Estimates for ideal, clean interfaces

AuZn(110) on a BiOI(001) substrate was studied in surrogate r²SCAN+rVV10 (remark: this method failed a lab check: work of separation), where its work of separation equals 0.35 J/m².